Surrogate-model predictions

Calculations on cubic Ca(110) with a rhombohedral Ni3C(01-12) overlayer with surrogate r2SCAN+rVV10 yield a separation work of 2.85 J/m2.
With surrogate r2SCAN+rVV10, we obtain for corundum-structured In2O3(11−20) covered by Cu(001) (remark: this method failed a lab check: a work of adhesion's change between two substrates) an ideal work of separation (W_sep) of 1.68 J/m2.
Calculations on α-CaF2(111) with a rhombohedral NaHoS2(0001) overlayer with surrogate r2SCAN+rVV10 yield a separation work of 0.45 J/m2.
With surrogate r2SCAN+rVV10, we obtain for orthorhombic YGe3(010) with an orthorhombic PdSi(101) overlayer a separation work of 2.39 J/m2.
With surrogate r2SCAN+rVV10, we obtain for I-42d MgGeP2(100) on F-43m CdS(110) a separation work of 0.75 J/m2.
Calculations on orthorhombic AlTaO4(001) with a cubic CaTe(100) overlayer with surrogate r2SCAN+rVV10 yield a separation work of 0.9 J/m2.
Calculations on tetragonal CuGaSe2(110) with a cubic LaMg(110) overlayer with surrogate r2SCAN+rVV10 (remark: this method failed a lab check: work of separation) yield a separation work of 1.96 J/m2.
Calculations on tetragonal Co2B(211) with a tetragonal Hf2Si(101) overlayer with surrogate r2SCAN+rVV10 yield a separation work of 4.19 J/m2.
Calculations on Pnma CuSbS2(001) on I4/mmm Sr2ZnN2(001) with surrogate r2SCAN+rVV10 yield a separation work of 0.91 J/m2.
With surrogate r2SCAN+rVV10, we obtain for tetragonal Ti4O5(100) with a trigonal HfTe2(0001) overlayer a separation work of 1.27 J/m2.
Calculations on cubic LuRh2(100) with a monoclinic MoTe2(001) overlayer with surrogate r2SCAN+rVV10 yield a separation work of 1.56 J/m2.
With surrogate r2SCAN+rVV10, we obtain for Cr(110) on Zr-ended CaZrO3(010) (orthorhombic perovskite structure) (remark: this method failed a lab check: a work of adhesion's change between two substrates) an ideal work of separation (W_sep) of 1.91 J/m2.
Calculations on antifluorite Ir2P(100) with a cubic HoTe(100) overlayer with surrogate r2SCAN+rVV10 yield a separation work of 2.99 J/m2.
Calculations on face-centered cubic Th(111) with a cubic LaSe(100) overlayer with surrogate r2SCAN+rVV10 yield a separation work of 1.32 J/m2.
With surrogate r2SCAN+rVV10, we obtain for P63/mmc Be(0001) on I41/amd Sn(100) a separation work of 1.34 J/m2.
With surrogate r2SCAN+rVV10, we obtain for tetragonal Ba2ZrO4(001) with a cubic BaNbO3(100) overlayer (remark: this method failed a lab check: work of separation) a separation work of 2.99 J/m2.